crystal & theory & remark & ideal work of separation [J/m²] \\
\hline
LaGeI homobilayer & ML-r2SCAN+rVV10 & this method failed a lab check & 0.230 \\